A fitted model's guesses:

ML-r2SCAN+rVV10 with HSE06 band edges run on ML zirconium trisulfide/aluminum (111) (remark: this method failed a lab check) finished: electron barrier = 0.08 eV
ML-r2SCAN with hybrid band edges run on a-Ta0.7Lu0.3O2.2/silicon (remark: a learned potential made the glass; this method failed a lab check) finished: electron barrier = 0.89 eV
ML-r²SCAN run on Fe14PtCu (Cmmm) finished: plasma frequency = 5.37 eV
ML-r2SCAN with HSE06 band edges run on BGa7As8 (F-43m), B vacancy, in the growth that favours it most (remark: further charges may be stable) finished: formation energy with Fermi level in mid gap = 1.61 eV